A fitted model's guesses for known or invented materials (not calculations)

- ScGa3 on InAlAs2(001): ML-r2SCAN interfacial energy 0.18 J/m²
- HfIr$_{3}$ contact to SiGe (110): ML-r2SCAN interfacial energy 0.15 J/m²
- FeNi contact to Si (100), with segregated Se: ML-r2SCAN interfacial energy 1.14 J/m²
- Ti2AlN on diamond(001): ML-r2SCAN interfacial energy 1.35 J/m²
- CrSi contact to CdS (0001): ML-r2SCAN interfacial energy 1.36 J/m²
- ScGe contact to F-terminated diamond (111): ML-r2SCAN interfacial energy -5.49 J/m²
- Ti$_{3}$Pd$_{5}$ contact to CdTe (001): ML-r2SCAN interfacial energy 0.49 J/m²
- MoIr contact to Ga$_{2}$AsP (001): ML-r2SCAN interfacial energy 1.17 J/m²